Surrogate-model predictions

{"formula": "monoclinic HfO2", "sg": "P21/c", "case": "Fe_Hf-Y_Hf complex", "xc": "ML-estimated HSE06", "binding energy (positive if they attract) (Fe_Hf(-2) + Y_Hf(-1) → Fe_Hf–Y_Hf(-3)) [eV]": -0.34}